At the ML-r2SCAN and HSE06 level, Cu5O10Ta2 [P-1, No. 2] shows a static dielectric constant of 11.3. At the ML-r2SCAN meta-GGA level, BeMg2Ca3Si2O10 [I4/mmm, No. 139] shows a static dielectric constant of 13.5. According to ML-r2SCAN meta-GGA, magnesium titanium oxide (Mg2TiO4) [Fd-3m, No. 227] has a static dielectric constant of 9.6. At the ML-r2SCANh level, BiPO4 [C2/c, No. 15] shows a static dielectric constant of 25.1. At the ML-r2SCANh level, zinc titanium tungsten oxide (Zn3Ti4W3O20) [P2/c, No. 13] shows a static dielectric constant of 37.0. At the ML-r2SCAN meta-GGA level, MgBe2Te3 [Cc] shows a static dielectric constant of 8.3. At the ML-r2SCANh level, Sr3Li4MgGeP6 [I-42d] shows a static dielectric constant of 14.4. At the ML-HSE06 hybrid DFT level, Be2Ni3O2N2 [R-3m, No. 166] shows a static dielectric constant of 11.5. According to ML-r2SCAN0, V2Gd3CaSbO12 [Cmce, No. 64] has a static dielectric constant of 14.7. According to ML-r2SCAN meta-GGA, NaAgAl2F8 [Cm] has a static dielectric constant of 7.3. According to ML-r2SCAN0, InNaP2O7 [P2_1/c, No. 14] has a static dielectric constant of 6.47. According to ML-r2SCAN meta-GGA, silver scandium sulfide (AgScS2) [P-3m1, No. 164] has a static dielectric constant of 23.9. At the ML-PBEsol+U level, sanmartinite (WZnO4) shows a static dielectric constant of 18.8. According to ML-r2SCAN+rVV10 and HSE06, AgNb2F12 [P-1] has a static dielectric constant of 6.20. According to ML-r2SCAN+U and HSE06, rubidium cobalt oxide (RbCoO2) [I-42d, No. 122] has a static dielectric constant of 11.8. At the ML-HSEsol level, cesium sodium plutonium chloride (CsNa2PuCl6) [R3, No. 146] shows a static dielectric constant of 6.8.